Within ML-r²SCAN, Zn2CoNi2PRu (#156) is found to have a reflectivity at 450 nm of 47.8 %.